Properties predicted by machine learning for known or invented materials:

## YPb₃/Si(001)
ML-r2SCAN with HSE06 band edges results
remark: this method failed a lab check
electron barrier: 0.16 eV

## Co2Zr7O16 (I4/mcm), (112) surface
an ML model of the study of adsorption in HSE06+D4 (starting from r2SCAN's structures) results
adsorption energy of C by HSE06+D4: 4.11 eV

## Fm3̄m Xe(110)/R3̄ MgTiO₃(0001)
ML-r2SCAN+rVV10 with HSE06 band edges results
valence offset (film less substrate): -1.34 eV

## Cu1 P1 Y1 (P6̄m2)
ML-r2SCAN meta-GGA results
plasma frequency: 4.24 eV

## Fm3̄m Pt(111) contact to I4̄2m Cu₂ZnGeSe₄(001)
ML-r2SCAN+rVV10 with HSE06 band edges results
remark: this method failed a lab check
electron barrier: 0.21 eV

## As2 B1 Co6 (P6̄2m), (112̄0) surface
ML-r2SCAN meta-GGA results
surface energy: 1.57 J/m²

## Sc2Be13C3O22 (C2), (112) surface
ML-r2SCAN meta-GGA results
surface energy: 1.21 J/m²

## Zr2TiO6 (C2/c), neutral Zr vacancy, Zr-rich
ML-r2SCAN meta-GGA results
defect formation energy: 14.79 eV

## Sb1 Ti2 (I4/mmm)
ML-r2SCAN meta-GGA results
plasma frequency: 2.70 eV

## Al2 Fe1 Nb2 Ru2 Sb1 (P2₁/c)
ML-HSE06 hybrid DFT results
predicted band gap: 0.00 eV

## Pm3̄m Ti₃InN(111) contact to P3̄m1 Ba₅Ta₄O₁₅(0001)
ML-r2SCAN+rVV10 with HSE06 band edges results
remark: this method failed a lab check
electron barrier: 0.42 eV

## Bi3 S6 Sb1 (R3̄m)
ML-HSE06+D3 results
predicted band gap: 0.95 eV

## Mg2 P1 (P3̄m1)
ML-r2SCAN+rVV10 results
predicted band gap: 0.00 eV

## Bi1 F4 O4 Sb3 (Amm2), (001) surface
ML-r2SCAN+rVV10 results
surface energy: 0.34 J/m²

## amorphous Fe₈₄Pb₆B₁₀ (at.%)
ML-r2SCAN meta-GGA results
remark: a learned potential made the glass
formation energy: 0.14 eV/atom

## As1 Cu1 Ge1 Se1 (Pmn2₁)
ML-r2SCAN meta-GGA results
predicted band gap: 0.00 eV

## Tl in Cu at 650 K
ML-r2SCAN meta-GGA results
free energy of segregation to grain boundaries: -0.74 eV

## potassium ditellurite (C2/c), (111) surface
ML-r2SCAN meta-GGA results
ionization potential: 4.97 eV

## Ag1 Br6 Cl2 Ga2 (P1̄)
ML-r2SCAN+U+rVV10 results
mean electron mass: 13.2 electron masses

## Bi2 I1 La1 O4 (P1̄)
ML-HSE06 hybrid DFT results
electronic permittivity: 5.39

## Hf1 O8 Sn3 (P2)
ML-HSE06 hybrid DFT results
static permittivity: 13.3

## TaNb3N5 (Cm)
ML-r2SCAN meta-GGA results
shear modulus: 169 GPa

## Sr2CaMgSe4 (P2/m)
ML-r2SCAN+rVV10 results
energy of formation: -2.09 eV per atom

## amorphous La₂O₃-Al₂O₃ (molar ratio 63:37)
ML-r2SCAN+rVV10 results
remark: a learned potential made the glass
Young's modulus: 87 GPa

## Co12Ag6OF29 (Iba2)
ML-r2SCAN+U and HSE06 results
static permittivity: 7.2

## amorphous S59Sb41 oxide
ML-r2SCAN+rVV10 results
remark: a learned potential made the glass
density: 4.10 g/cm³

## P-3m1 MgBr2(0001) on I4/mmm SrO2(001)
ML-r2SCAN+rVV10 with HSE06 band edges results
valence offset (film less substrate): -1.95 eV

## amorphous Zn55Sn31Ta14 oxide
ML-r2SCAN+rVV10 results
remark: a learned potential made the glass
density: 6.56 g/cm³

## Cu2 Mg1 P2 (P4/nmm), (100) surface
ML-r2SCAN+rVV10 results
work function: 4.67 eV

## amorphous Zr₀.₉Lu₀.₁O₁.₉₅/1L-MoTe₂ gate stack
ML-r2SCAN with hybrid band edges results
remark: a learned potential made the glass; this method failed a lab check
electron barrier: 1.45 eV

## In1 La1 O4 Sr1 (Pca2₁), (120) surface
ML-r2SCAN meta-GGA results
ionization potential: 4.69 eV

## In1 Ir1 Ta2 (P4/mmm)
ML-r2SCAN meta-GGA results
shear modulus: 85 GPa